# ML estimates for materials that may not exist

1. junction between InAlP (In fraction 0.0625) and AlAs (substrate: GaAs(001)): ML-HSE06 + SOC (remark: this method failed a lab check) conduction-band edge of AlAs above that of In₀.₀₆₂₅Al₀.₉₃₇₅P 0.37 eV
2. junction between InAlAs (In fraction 0.625) and InP (substrate: GaAs(001)): ML-HSE06 + SOC (remark: this method failed a lab check) conduction-band edge of InP above that of In₀.₆₂₅Al₀.₃₇₅As -0.10 eV
3. Si0.5Ge0.5/Hg0.25Zn0.625Mg0.125S0.5Se0.5 on GaAs0.8125Sb0.1875(001): ML-HSE06 + SOC (remark: this method failed a lab check) conduction-band edge of Hg₀.₂₅Zn₀.₆₂₅Mg₀.₁₂₅S₀.₅Se₀.₅ above that of Si₀.₅Ge₀.₅ -0.08 eV
4. junction between AlGaAs (Al fraction 0.0625) and Zn₀.₃₁₂₅Mg₀.₆₈₇₅S₀.₅Se₀.₅ (substrate: Al₀.₅Ga₀.₅As(001)): ML-HSE06 + SOC (remark: this method failed a lab check) conduction-band edge of Zn₀.₃₁₂₅Mg₀.₆₈₇₅S₀.₅Se₀.₅ above that of Al₀.₀₆₂₅Ga₀.₉₃₇₅As 0.27 eV